Estimates, from a fitted model

Columns: ML-estimated band gap energy [electronvolts]; ML-estimated highest optical mode frequency [cm⁻¹]; ML-estimated room-temperature thermal conductivity [W/(m K)]; ML-estimated bulk modulus [GPa]; ML-estimated high-frequency relative permittivity
KAsS2 2.2 396 1.51 15.2 4.59
EuO<sub>0.8</sub>S<sub>0.2</sub> 1.2 259 2.40 91 6.8
Ba<sub>1.6</sub>Sr<sub>0.4</sub>YInSe<sub>5</sub> 2.3 253 0.70 42.7 5.8
TiCu3AgSe4 1.3 324 0.84 55 8.2
Tb<sub>2</sub>GeO<sub>4</sub>(CO<sub>3</sub>) 5.5 1373 1.94 140 3.41
Nd<sub>4</sub>BiSbS<sub>9</sub> 1.6 338 0.64 61 8.6
SrCuSeF<sub>0.99</sub>Cl<sub>0.01</sub> 2.8 297 1.52 69 5.1
RbV<sub>3</sub>(IrO<sub>6</sub>)<sub>2</sub> 0.9 972 2.61 63 5.1
In<sub>5</sub>GeS<sub>4</sub> 1.5 300 1.42 40.6 9.5
Al0.1Sc0.9CsS2 2.9 409 1.24 43.2 4.87
GaTe0.77Se0.23 1.5 288 5.2 34.9 8.5
orthorhombic Os<sub>0.8</sub>Pd<sub>0.2</sub>Br<sub>4</sub> (space group Cmmm) 1.3 304 1.22 11.7 5.9
Na2In2Ge0.85Sn0.15S6 3.1 419 1.41 24.0 4.35
AgGa<sub>0.99</sub>Sn<sub>0.01</sub>Te<sub>2</sub> 1.3 207 1.66 41.0 8.9
Ba4Ge3Br2Se9 2.0 306 0.59 27.9 5.2
Nd<sub>0.8</sub>Y<sub>1.2</sub>PbS<sub>4</sub> 1.8 314 0.96 66 8.0
cubic K<sub>0.75</sub>Cs<sub>0.25</sub>ZnGaF<sub>6</sub> (space group Fd-3m) 7.7 620 2.08 56 2.02
Cs<sub>0.33</sub>Rb<sub>0.67</sub>SnI<sub>3</sub> 1.5 111 0.302 12.9 5.9
Al<sub>15</sub>SnS<sub>24</sub> 3.2 493 2.06 66 5.8
NaGePS<sub>4</sub> 2.8 530 1.34 19.5 4.84
Ba<sub>4</sub>SnTe<sub>3</sub>Se<sub>2</sub> 1.6 153 0.63 33.8 7.3
Cu<sub>3</sub>SbPSO<sub>5</sub> 2.1 1004 1.05 57 4.96
Cu0.42Bi1.88Sb0.12Se3 (space group R-3m) 0.64 184 0.66 43.1 17.9
orthorhombic H<sub>3</sub>AlNF<sub>3</sub> (space group Pbca) 9.6 2640 4.56 39.1 2.06